Surrogate-model predictions

## Au(001) on a Nb2C(0001) substrate
estimated r2SCAN+rVV10 results
remark: this method has passed no lab check, and failed one on pairs that react
work of separation: 4.22 J/m²

## Pm-3m MgAu(110) on P63mc CdSe(10-10)
estimated r2SCAN+rVV10 results
remark: this method failed a lab check: work of separation
work of separation: 0.86 J/m²